Predictions of a model fitted to DFT for materials that may not exist.

[ML-DFT (r2SCAN)] hexagonal Nb₃As₂Te in P6̄m2, (0001) facet: E_vac − EF = 4.83 eV
[ML-DFT (r2SCAN)] TaNiRhIr in Pmmm, neutral Ni vacancy, Ni-rich: formation enthalpy = 2.25 eV
[ML-r2SCAN+U] MnZrWO6 in P63/mmc, at 300 K: isotope-pure lattice thermal conductivity (LTC) = 4.1 W/m·K
[ML-hybrid DFT (HSE06)] triclinic BaSi₇P₁₀ in P1, Te at the P position (Te(P)) (remark: further charges may be stable): trap level Et − Ev (+/0) = 1.32 eV